Approximate values from a learned model for materials that may not exist (not simulated directly).

With ML-r²SCAN+D3, we obtain for amorphous Ge₃Sb₁₉Te₁₈Se₆₀ (remark: a learned potential made the glass) a predicted gap without tail states of 1.07 eV. Calculations on amorphous Si₁₃S₈₇ with ML-HSE06 (remark: a learned potential made the glass) yield a predicted gap without tail states of 3.43 eV. Calculations on amorphous Ga₂₄Ge₄Sb₅Te₆₇ with ML-HSE06 (remark: a learned potential made the glass) yield a predicted gap without tail states of 1.38 eV. Calculations on amorphous As₁₀Sb₂₈Te₃₂Se₃₀ with ML-r²SCAN+D3 (remark: a learned potential made the glass) yield a predicted gap without tail states of 1.15 eV. With ML-HSE06, we obtain for amorphous Ge₂₀Sb₁₃Se₄₁S₂₆ (remark: a learned potential made the glass) a predicted gap without tail states of 2.49 eV. With ML-HSE06, we obtain for amorphous Si89Ti11 oxynitride with 12% N (remark: a learned potential made the glass) a predicted gap with tail states of 3.67 eV. Calculations on amorphous Sb30Ga15S55 with ML-r²SCAN+D3 (remark: a learned potential made the glass) yield a predicted gap without tail states of 1.63 eV. Calculations on amorphous Si54Sr46 oxynitride with 39% N with ML-r2SCAN (remark: a learned potential made the glass) yield a predicted gap with tail states of 2.86 eV. With ML-HSE06, we obtain for amorphous Si₀.₆Ta₀.₂₇Al₀.₁₃O₁.₄₈N₀.₃₉₃ (remark: a learned potential made the glass) a predicted gap with tail states of 3.67 eV. Calculations on amorphous Ga₆₃Sb₂₂Se₁₅ with ML-r²SCAN+D3 (remark: a learned potential made the glass) yield a predicted gap without tail states of 1.38 eV. With ML-HSE06, we obtain for amorphous Ge₂₂Si₁₄Se₆₄ (remark: a learned potential made the glass) a predicted gap without tail states of 2.37 eV. Calculations on amorphous Si₁₇Sb₂₄Te₅₉ with ML-HSE06 (remark: a learned potential made the glass) yield a predicted gap without tail states of 1.52 eV.